Q: What does ML-r²SCAN give for Sr9Ta7ReO30 (space group I41/a) (at 300 K)?
A: The isotopically pure lattice thermal conductivity is 2.2 W/(m K).